- CoOsSc (Cmcm, No. 63): ML-r²SCAN+rVV10 B0 187 GPa
- Gd2MgRu2 (Immm, No. 71): ML-r²SCAN B0 90 GPa
- La2MgSi2 (P4/mbm, No. 127): ML-r²SCAN B0 65 GPa
- InNbNi4SnTa (P4/mmm, No. 123): ML-r²SCAN B0 178 GPa
- AlFeMn6 (P4/mmm, No. 123): ML-r²SCAN B0 91 GPa
- AsGeTe2 (Pmmm, No. 47): ML-r²SCAN+rVV10 B0 63 GPa
- Ag4CuF8Yb (Pm-3m, No. 221): ML-r²SCAN+U B0 88 GPa
- Ag2Hf3OF12 (R-3m): ML-r²SCAN B0 93 GPa
- Lu2(CN2)3 (P6322): ML-r²SCAN B0 87 GPa
- Ce2Ga8Fe8CoRh12 (P-6m2): ML-r²SCAN B0 170 GPa
- Al2C3Nb4Zr (R-3m, No. 166): ML-r²SCAN B0 189 GPa
- Nb2CrIn2B5W5 (P4/mmm): ML-r²SCAN B0 205 GPa
- Sr2ThGeO6 (P21/c): ML-r²SCAN B0 150 GPa
- Ga2HfS6Zn (C2/c, No. 15): ML-r²SCAN+rVV10 B0 58 GPa
- Al2AsBeInS3Te (P1, No. 1): ML-r²SCAN B0 48 GPa
- O8Os5Sr (P4/m, No. 83): ML-r²SCAN B0 201 GPa
- AuIr5Y2 (Cmcm, No. 63): ML-r²SCAN B0 206 GPa
- Ba3Pd2Al4 (C2/m): ML-r²SCAN B0 39 GPa
- MgTa3 (Amm2, No. 38): ML-r²SCAN B0 137 GPa
- As3NbO8 (Pc, No. 7): ML-r²SCAN B0 40 GPa
- Ba6GaInO9 (P-1, No. 2): ML-r²SCAN B0 76 GPa
- SrNiPd2F8 (P2/m): ML-r²SCAN+U B0 58 GPa
- Cd7MgTe16 (P-1, No. 2): ML-r²SCAN+rVV10 B0 38 GPa
- Cr9NaO4Ta3Te18 (R-3m, No. 166): ML-PBEsol B0 35 GPa